Estimated by a model fitted to DFT

Calculations on Zr(0001) on CoO-ended PtCoO2(01−11) (delafossite structure) with estimated r2SCAN+rVV10 (remark: this method has passed no lab check, and failed one on pairs that react) yield an interfacial cleavage energy of 4.97 J/m².